These calculated values have been blurred a little, so none is exact

{"compound": "β-Ga2O3", "space_group": "C2/m, no. 12", "system": "complex of C incorporated on the O sublattice and C incorporated on the O sublattice", "method": "approximate hybrid DFT (HSE06)", "(-2/-1) thermodynamic transition level above the valence band edge [eV]": 3.83}
{"compound": "monoclinic ordered Hf0.5Zr0.5O2", "space_group": "Pc, no. 7", "system": "complex of Ga incorporated on the Hf sublattice and Y incorporated on the Zr sublattice, ordered arrangement of the alloy atoms", "method": "approximate hybrid DFT (HSE06)", "remark": "the host may rearrange around Ga_Hf–Y_Zr(+1); the host may rearrange around Ga_Hf(+1)", "complex binding energy for Ga_Hf^• + Y_Zr^× -> (Ga_Hf-Y_Zr)^• (positive = bound) [eV]": 0.97}
{"compound": "monoclinic HfO2", "space_group": "P21/c", "system": "Lu on Hf's site next to Sc on Hf's site", "method": "approximate hybrid DFT (HSE06)", "remark": "the host may rearrange around Lu_Hf–Sc_Hf(+2); the host may rearrange around Sc_Hf(+1)", "complex binding energy for Lu_Hf^• + Sc_Hf^• -> (Lu_Hf-Sc_Hf)^•• (positive = bound) [eV]": 0.51}
{"compound": "alpha-Al2O3", "space_group": "R-3c", "system": "C on O's site next to Mg on Al's site", "method": "approximate hybrid DFT (HSE06)", "complex binding energy for C_O^× + Mg_Al′ -> (C_O-Mg_Al)′ (positive = bound) [eV]": -0.04}
{"compound": "hexagonal La2O3", "system": "complex of Si incorporated on the La sublattice and Si incorporated on the La sublattice", "method": "approximate hybrid DFT (HSE06)", "complex binding energy for Si_La^• + Si_La^• + h⁺ -> (Si_La-Si_La)^••• (positive = bound) [eV]": 0.85}
{"compound": "Si", "system": "complex of substitutional Sb and H in an interstitial position", "method": "approximate hybrid DFT (HSE06)", "complex binding energy for neutral pair from neutral constituents (positive = bound) [eV]": 1.7}
{"compound": "wurtzite GaN", "space_group": "P63mc", "system": "Li on Ga's site next to Sc on Ga's site", "method": "approximate hybrid DFT (HSE06)", "complex binding energy for Li_Ga^× + Sc_Ga^× -> (Li_Ga-Sc_Ga)^× (positive = bound) [eV]": 0.41}
{"compound": "4H-SiC", "system": "complex of Cl incorporated on the C sublattice and H in an interstitial position", "method": "approximate hybrid DFT (HSE06)", "complex binding energy for Cl_C^× + H_i′ -> (Cl_C-H_i)′ (positive = bound) [eV]": 1.43}
{"compound": "α-quartz SiO2", "system": "complex of C incorporated on the Si sublattice and Na in an interstitial position", "method": "approximate hybrid DFT (HSE06)", "remark": "C_Si–Na_i can rearrange into a lower defect", "(+1/+2) thermodynamic transition level above the valence band edge [eV]": 0.2}
{"compound": "hexagonal BN", "system": "complex of a B vacancy defect and H in an interstitial position", "method": "approximate hybrid DFT (HSE06)", "remark": "v_B can rearrange into a lower defect", "complex binding energy for neutral pair from neutral constituents (positive = bound) [eV]": 5.35}